Estimates, from a fitted model

# ML-estimated highest zone-center phonon frequency [wavenumbers]; ML-estimated melting temperature [kelvin]; ML-estimated Debye temperature [kelvins]
BaF<sub>9</sub>Re | 810 549 212
Al2Ga6Br3N9 | 910 1466 409
IO<sub>2</sub>Y (C2/m, no. 12) | 670 1751 265
LaO<sub>12</sub>Zr<sub>7</sub> | 650 2311 517
Yb<sub>0.7</sub>Sm<sub>0.3</sub>TiPbFeO<sub>6</sub> | 740 1640 386
hafnium pyrophosphate | 1300 1864 485
aluminum dichloride (Pbca, no. 61) | 530 437 177
FH<sub>4</sub>O (P6<sub>3</sub>mc, no. 186) | 3100 248 309
zirconium monogermanide | 260 2258 416
Cr<sub>0.5</sub>Fe<sub>0.5</sub>MoAsO<sub>7</sub> (P-1, no. 2) | 1000 1221 384
In<sub>2</sub>O<sub>5</sub>P<sub>2</sub>S | 1000 1004 251
Ir<sub>2</sub>S<sub>2.99</sub>Se<sub>0.01</sub> | 450 1648 365
HoSbNi2O6 | 720 2142 497
F<sub>5</sub>Ge<sub>2</sub>Tl | 540 512 176
K<sub>2</sub>Mg<sub>4</sub>Mo<sub>7</sub>O<sub>20</sub> | 810 1533 540
MnSn<sub>0.02</sub>Ge<sub>0.98</sub> | 290 1161 415